Q: What does ML-DFT-r2SCAN give for LaScMoO6 in P312?
A: The atomization energy per atom is 6.53 eV/atom.